Surrogate-model predictions

monoclinic ZrO2, extra, interstitial Na atom beside Nb replacing a Zr atom by ML-estimated HSE06 (remark: shallow levels aren't counted) => energy of the +1/0 transition below the conduction band bottom 1.07 eV
rutile TiO2, Ta occupying one Ti site with Na on the Ti sublattice as its nearest neighbour by ML-estimated HSE06 => reaction energy gain for Na_Ti(-1) + Ta_Ti(+1) → Na_Ti–Ta_Ti(0) 0.12 eV
germanium, Zn on Ge's site next to a vacancy of Ge by estimated HSE06 => reaction energy gain for Zn_Ge(-2) + v_Ge(-1) → Zn_Ge–v_Ge(-3) 0.52 eV
zinc-blende GaSb, Ti on Ga's site next to interstitial Be by ML-HSE06 => fixed-charge binding energy (q = +3) -0.44 eV
α-quartz SiO2, Lu_Si-Mg_Si complex by ML-HSE06 (remark: shallow levels aren't counted) => transition level above valence band (-2/-3) 4.91 eV
HfSiO4 in I41/amd, substitutional Zr on the Hf sublattice beside P on the Si site by estimated HSE06 => association energy for P_Si(-1) + Zr_Hf(-1) → P_Si–Zr_Hf(-2) 0.21 eV
monoclinic HfO2, Ba on Hf's site next to interstitial Be by ML-predicted HSE06 => binding energy (positive if they attract) (Ba_Hf(-2) + Be_i(+2) → Ba_Hf–Be_i(0)) 1.41 eV
4H-SiC, Al on C's site next to Ba on Si's site by estimated HSE06 => binding energy, neutral complex from neutral partners 2.13 eV
zinc-blende SiGe in F-43m, Sn_Ge-Fe_i complex, an ordered alloy by ML-HSE06 => binding energy (positive if they attract) (Sn_Ge(0) + Fe_i(+1) → Sn_Ge–Fe_i(+1)) 0.09 eV
bixbyite In2O3, single Ti atom replacing In directly beside P substituting for O by ML-HSE06 (remark: shallow levels aren't counted) => ε(+6/+4) referenced to the valence band edge 1.15 eV
Si in Fd-3m, ruthenium hopping via vacancies, diamond-cubic, on Si's site, paired with a vacancy of Si, charge -2 by estimated HSE06 => migration energy 1.76 eV
Hf0.5Zr0.5O2 in hafnia's polar orthorhombic form, with Hf and Zr in alternate (001) planes, first-neighbour pair formed by a single Hf vacancy and Y substituting for Zr by estimated HSE06 => binding energy of the complex formed via Y_Zr(0) + v_Hf(0) → Y_Zr–v_Hf(0) 0.95 eV
InGaZnO4 in P2/m, Be_i defect with Ga substituting for O as its nearest neighbour, an ordered alloy by surrogate HSE06 => reaction energy gain for Ga_O(+5) + Be_i(+2) → Ga_O–Be_i(+7) -2.25 eV
hexagonal La2O3, Cl substituting for O paired with a single Cl interstitial at nearest-neighbour distance by ML-estimated HSE06 => pair binding energy at total charge +2 0.23 eV
orthorhombic Si2N2O, single F atom replacing N in the first coordination shell of substitutional Na on the Si site by ML-predicted HSE06 => binding energy (positive if they attract) (F_N(0) + Na_Si(-2) → F_N–Na_Si(-2)) 3.66 eV
cubic ZnTe, Ti substituting for Zn and the K_Zn substitutional defect side by side by surrogate HSE06 => charge-neutral pair binding energy 1.25 eV
α-Al2O3 in R-3c, F atom occupying an O site beside Cu on the Al site by surrogate HSE06 => pair binding energy at total charge +1 0.61 eV
diamond, single H interstitial next to Co at an interstitial site by estimated HSE06 => binding energy associated with Co_i(+1) + H_i(0) → Co_i–H_i(+1) 0.78 eV
rhombohedral LaAlO3, Ga_Al-K_La complex by ML-predicted HSE06 => binding energy evaluated at the conduction band's bottom -0.05 eV
wurtzite ZnO, Ba_Zn substitutional defect as a nearest neighbour of an interstitial Cr atom by ML-predicted HSE06 (remark: shallow levels aren't counted) => +3/+2 level relative to the VBM 0.55 eV
2H-WSe2, Zr on W's site next to a vacancy of Se by estimated HSE06 (remark: shallow levels aren't counted) => -1/-2 level relative to the VBM 0.67 eV
YF3 in Pnma, -1 state of interstitially diffusing N, orthorhombic by ML-predicted r2SCAN => energy barrier for diffusion (excluding formation) 0.8 eV
ZnSe, interstitially diffusing P in charge state 0, zinc-blende by ML-predicted HSE06 => energy barrier for diffusion (excluding formation) 0.68 eV
wurtzite GaN in P63mc, Sc on Ga's site next to Sr on Ga's site by ML-predicted HSE06 (remark: shallow levels aren't counted) => +1/0 level relative to the VBM 0.29 eV